Compound	Symmetry	Case	Method	Formation enthalpy [eV]
KNaB₈C₂N₆	Pmm2	neutral nitrogen vacancy defect, N-rich chemical potentials	ML-r2SCAN	7.27
CsLaZnTe3	Cmcm	neutral Te vacancy, Te-rich	ML-r2SCAN	2.96
MgBe₂Se₃	C2/m	neutral magnesium vacancy defect, Mg-rich chemical potentials	ML-r2SCAN	4.46
La₂O	R3̄m	neutral oxygen vacancy defect, O-rich chemical potentials	ML-r2SCAN	6.34